Machine-learning estimates, not calculations

formula; space group; system; method; remark; result
monoclinic hafnium oxide; P2_1/c, No. 14; potassium interstitial complexed with substitutional lanthanum on the hafnium site (K_i–La_Hf); ML-estimated HSE06; shallow levels aren't counted; charge-state transition level (0/+1) referenced to the VBM 0.59 eV
quartz (silica); P3_221, No. 154; substitutional yttrium on the silicon site complexed with substitutional gallium on the silicon site (Y_Si–Ga_Si); estimated HSE06; -; pair binding energy ((Ga_Si–Y_Si)⁻² formed from Ga_Si⁻¹ + Y_Si⁻¹, isolated defects minus complex) -1.15 eV
alpha-alumina; R-3c, No. 167; substitutional tin on the aluminum site complexed with substitutional germanium on the aluminum site (Sn_Al–Ge_Al); ML-HSE06; -; pair binding energy (neutral pair from neutral constituents, isolated defects minus complex) 1.45 eV
w-aluminum nitride; -; substitutional scandium on the aluminum site complexed with substitutional barium on the aluminum site (Sc_Al–Ba_Al); ML-HSE06; shallow levels aren't counted; charge-state transition level (0/+1) referenced to the VBM 1.06 eV
wurtzite GaN; P63mc; Li on Ga's site next to interstitial Ni; surrogate HSE06; -; pair binding energy (neutral pair from neutral constituents, isolated defects minus complex) 4.27 eV
β-Ga2O3; C2/m; Ta on Ga's site next to interstitial Cu; ML-estimated HSE06; -; pair binding energy ((Ta_Ga–Cu_i)⁺¹ formed from Ta_Ga⁰ + Cu_i⁺¹, isolated defects minus complex) 0.55 eV
3C-silicon carbide; F-43m, No. 216; interstitial carbon complexed with substitutional palladium on the silicon site (C_i–Pd_Si); surrogate HSE06; -; pair binding energy (EF at the CBM, isolated defects minus complex) 1.75 eV
anatase TiO2; I41/amd; interstitial H next to interstitial vanadium (V, which isn't a vacancy); ML-HSE06; -; pair binding energy (neutral pair from neutral constituents, isolated defects minus complex) 0.11 eV
zinc-blende gallium phosphide; F-43m, No. 216; substitutional selenium on the phosphorus site complexed with substitutional arsenic on the phosphorus site (Se_P–As_P); ML-predicted HSE06; -; pair binding energy ((As_P–Se_P)⁺¹ formed from As_P⁰ + Se_P⁺¹, isolated defects minus complex) -0.04 eV
B4 zinc oxide; -; lithium interstitial complexed with a zinc vacancy (Li_i–V_Zn); ML-estimated HSE06; shallow levels aren't counted; charge-state transition level (-1/0) referenced to the VBM 0.41 eV
bixbyite indium oxide; -; substitutional magnesium on the indium site complexed with substitutional beryllium on the indium site (Mg_In–Be_In); estimated HSE06; shallow levels aren't counted; charge-state transition level (+1/+2) referenced to the VBM 0.27 eV
cubic Y2O3; Ia-3; In on Y's site next to interstitial H; ML-predicted HSE06; -; pair binding energy (neutral pair from neutral constituents, isolated defects minus complex) 0.36 eV